Machine-learning estimates, not calculations

| Crystal | Method | Ideal work of separation [J/m2] |
|---|---|---|
| TiRu(100)/Ni₃S₂(213̄1) interface | ML-predicted r2SCAN+rVV10 | 3.75 |